Machine-learning estimates, not calculations

Q: What does ML-predicted r2SCAN+rVV10 give for cubic LaRh2 (100)/cubic CaSe (100) (remark: this method failed a lab check: work of separation)?
A: The work per unit area to separate the interface into two free surfaces is 1.2 J m⁻².

Q: What does ML-predicted r2SCAN+rVV10 give for cubic TiRu (111)/orthorhombic Cd2GeAs4 (100) (remark: this method failed a lab check: work of separation)?
A: The work per unit area to separate the interface into two free surfaces is 3.1 J m⁻².

Q: What does ML-predicted r2SCAN+rVV10 give for Pbam Bi2Al4O9(010) on R-3m SrCN2(01-12)?
A: The work per unit area to separate the interface into two free surfaces is 0.5 J m⁻².

Q: What does ML-predicted r2SCAN+rVV10 give for tetragonal Ta5Si3 (110)/orthorhombic BaZnOS (110) (remark: this method failed a lab check: work of separation)?
A: The work per unit area to separate the interface into two free surfaces is 2.5 J m⁻².

Task: estimate the ML-predicted r2SCAN+rVV10 result for P6/mmm TiB2(10-12) on I4/mcm TlInSe2(100) (remark: this method failed a lab check: work of separation).
Answer: work per unit area to separate the interface into two free surfaces 1.9 J m⁻²

Q: What does ML-predicted r2SCAN+rVV10 give for tetragonal MoSi2 (001)/hexagonal Ti2InN (10-10)?
A: The work per unit area to separate the interface into two free surfaces is 2.1 J m⁻².

Task: estimate the ML-predicted r2SCAN+rVV10 result for P42/mnm MoO2(100) on P-31m CdAs2O6(10-11) (remark: this method failed a lab check: work of separation).
Answer: work per unit area to separate the interface into two free surfaces 0.3 J m⁻²

Task: estimate the ML-predicted r2SCAN+rVV10 result for monoclinic Ta2Se3 (10-1)/cubic YPt3 (110).
Answer: work per unit area to separate the interface into two free surfaces 1.8 J m⁻²

Task: estimate the ML-predicted r2SCAN+rVV10 result for Cmcm YSi(111) on P63/mmc RhTe(10-10).
Answer: work per unit area to separate the interface into two free surfaces 1.6 J m⁻²

Q: What does ML-predicted r2SCAN+rVV10 give for cubic Co2MnSi (211)/hexagonal LaCu2 (10-11)?
A: The work per unit area to separate the interface into two free surfaces is 3.1 J m⁻².

Q: What does ML-predicted r2SCAN+rVV10 give for rhombohedral Ba3Nb2O8 (01-12)/rhombohedral Ba3As2O8 (01-12)?
A: The work per unit area to separate the interface into two free surfaces is 1.7 J m⁻².

Q: What does ML-predicted r2SCAN+rVV10 give for Ce (001) on a Li2CO3 (001) substrate (remark: this method failed a lab check: a work of adhesion's change between two substrates)?
A: The reversible work per unit area to separate the interface into two free surfaces is 0.5 J m⁻².

Task: estimate the ML-predicted r2SCAN+rVV10 result for hexagonal CdBr2 (0001) [4H polytype]/hexagonal MoSe2 (0001).
Answer: work per unit area to separate the interface into two free surfaces 0.2 J m⁻²

Task: estimate the ML-predicted r2SCAN+rVV10 result for cubic LaZn (100)/orthorhombic Sr2In2O5 (100) (remark: this method failed a lab check: work of separation).
Answer: work per unit area to separate the interface into two free surfaces 3.8 J m⁻²

Q: What does ML-predicted r2SCAN+rVV10 give for P-6m2 NbN(10-10) on P42/mmc PtS(110) (remark: this method failed a lab check: work of separation)?
A: The work per unit area to separate the interface into two free surfaces is 1.3 J m⁻².

Task: estimate the ML-predicted r2SCAN+rVV10 result for R-3m RbSmO2(0001) on P3121 Te(10-10).
Answer: work per unit area to separate the interface into two free surfaces 0.4 J m⁻²

Task: estimate the ML-predicted r2SCAN+rVV10 result for cubic LaH2 (110)/cubic CdTe (110) (remark: this method failed a lab check: work of separation).
Answer: work per unit area to separate the interface into two free surfaces 1 J m⁻²

Task: estimate the ML-predicted r2SCAN+rVV10 result for tetragonal WB (112)/tetragonal W2B (101).
Answer: work per unit area to separate the interface into two free surfaces 5.5 J m⁻²

Task: estimate the ML-predicted r2SCAN+rVV10 result for rhombohedral Ni3S2 (01-12)/tetragonal CdSnP2 (110) (remark: this method failed a lab check: work of separation).
Answer: work per unit area to separate the interface into two free surfaces 1.4 J m⁻²

Q: What does ML-predicted r2SCAN+rVV10 give for Pm-3m NiAl(111) on P-6m2 WC(10-10)?
A: The work per unit area to separate the interface into two free surfaces is 4.3 J m⁻².

Q: What does ML-predicted r2SCAN+rVV10 give for tetragonal Pd4Se (100)/cubic ThTe (110)?
A: The work per unit area to separate the interface into two free surfaces is 3.5 J m⁻².

Q: What does ML-predicted r2SCAN+rVV10 give for trigonal TiTe2 (0001)/cubic LaSn3 (111)?
A: The work per unit area to separate the interface into two free surfaces is 0.7 J m⁻².

Q: What does ML-predicted r2SCAN+rVV10 give for Pm-3m YbIn(111) on P-3m1 BaMg2As2(0001) (remark: this method failed a lab check: work of separation)?
A: The work per unit area to separate the interface into two free surfaces is 1.1 J m⁻².

Q: What does ML-predicted r2SCAN+rVV10 give for cubic ScNi2 (100)/tetragonal SrMoO4 (001) (remark: this method failed a lab check: work of separation)?
A: The work per unit area to separate the interface into two free surfaces is 1.5 J m⁻².

Q: What does ML-predicted r2SCAN+rVV10 give for monoclinic Co2Al9 (011)/rhombohedral MgCN2 (01-12) (remark: this method failed a lab check: work of separation)?
A: The work per unit area to separate the interface into two free surfaces is 0.8 J m⁻².

Q: What does ML-predicted r2SCAN+rVV10 give for cubic Cs2GeF6 (111)/cubic ZrO2 (111)?
A: The work per unit area to separate the interface into two free surfaces is 0.3 J m⁻².

Task: estimate the ML-predicted r2SCAN+rVV10 result for Ag (111) on a WC-terminated W2C (110) substrate (remark: this method has passed no lab check, and failed one on pairs that react).
Answer: reversible work per unit area to separate the interface into two free surfaces 2.3 J m⁻²

Q: What does ML-predicted r2SCAN+rVV10 give for hexagonal Ru (0001)/cubic NbIr3 (110)?
A: The work per unit area to separate the interface into two free surfaces is 5.1 J m⁻².

Q: What does ML-predicted r2SCAN+rVV10 give for Fm-3m Pd(100) on C2/m Ni3Sn4(20-1)?
A: The work per unit area to separate the interface into two free surfaces is 3.3 J m⁻².

Task: estimate the ML-predicted r2SCAN+rVV10 result for C2/m In2Ge2O7(110) on Pm-3m ScF3(110).
Answer: work per unit area to separate the interface into two free surfaces 1.2 J m⁻²

Q: What does ML-predicted r2SCAN+rVV10 give for Mo(110) on B-ended ReB2(0001) (rhenium diboride structure) (remark: this method has passed no lab check, and failed one on pairs that react)?
A: The reversible work per unit area to separate the interface into two free surfaces is 4.8 J m⁻².

Q: What does ML-predicted r2SCAN+rVV10 give for cubic NbIr3 (100)/tetragonal NbIr (110)?
A: The work per unit area to separate the interface into two free surfaces is 7.3 J m⁻².